Machine-learning estimates, not calculations

ML-predicted HSE06 run on wurtzite GaN (P63mc), As on N's site next to Ta on Ga's site finished: binding energy (positive if they attract) (As_N(0) + Ta_Ga(+1) → As_N–Ta_Ga(+1)) = 0.29 eV
ML-estimated HSE06 run on m-hafnium oxide, O(Hf)-Nb(Hf) pair (remark: shallow levels aren't counted) finished: transition level above valence band (-3/-4) = 4.67 eV
ML-estimated r2SCAN run on corundum alumina (#167), vacancy-mediated arsenic diffusion on the oxygen sublattice, q=+1 finished: migration barrier = 2.78 eV